# Predictions of a model fitted to DFT for possibly hypothetical materials (not calculations)

[ML-r²SCAN+U+rVV10] Li₂Hg₂MgCl₈ in P-1: estimated direct gap Eg^dir = 3.21 eV
[ML-r²SCAN+rVV10] LuAg₁₂Te₆ in P4/mmm: electronic DOS g(EF) = 0.157 per eV per atom
[ML-r²SCAN+rVV10] film of R-3m NaInSe₂(10-14) on Pm-3m LaZn(100): minimum interfacial distance = 2.66 Å
[ML-r2SCAN] GeRhPt2 in Cmcm: minimum unscreened plasma energy over polarizations = 3.55 eV
[ML-r²SCAN+rVV10 and r²SCAN] Ba2SrLaHfAsSe5 in P1: integrated molar absorption coefficient of the strongest IR band = 489 km/mol
[ML-r²SCAN+rVV10] Ba2ZnB2TeSe6 in C2/c: density-of-states mass md* for holes = 2.34 m_0
[ML-r²SCAN and HSE06] Ag(AsCl₆)Cl in Pnma: integrated molar absorption coefficient of the strongest IR band = 347 km/mol
[ML-r²SCAN shifted to the HSE06 gap] MgFeRhSe4 in P4122: refractive index along the c axis at 589 nm = 3.78